Estimates for ideal, clean interfaces

{"formula": "Cu(100) on K2MgH4(001)", "xc": "ML-predicted r²SCAN+rVV10", "remark": "this method failed a lab check: work of separation", "work of separation [J/m²]": 0.67}
{"formula": "Nb3Au(100) on VRh3(110)", "xc": "ML-predicted r²SCAN+rVV10", "work of separation [J/m²]": 5.26}
{"formula": "Nb(110) on Cu3TaSe4(110)", "xc": "ML-predicted r²SCAN+rVV10", "remark": "this method failed a lab check: work of separation", "work of separation [J/m²]": 1.74}
{"formula": "NdMg2(110) on AgAlTe2(110)", "xc": "ML-predicted r²SCAN+rVV10", "remark": "this method failed a lab check: work of separation", "work of separation [J/m²]": 1.56}